Machine-learning estimates, not calculations

Compound; Theory; Remark; Work of separation [J/m²]
film of ZrGe (110) [Pnma] on BaSiN2 (010) [Cmce]; estimated r2SCAN+rVV10; this method failed a lab check: work of separation; 0.77
P21/c MoO2(010) on I4/mmm K2MgH4(001); estimated r2SCAN+rVV10; this method failed a lab check: work of separation; 1.18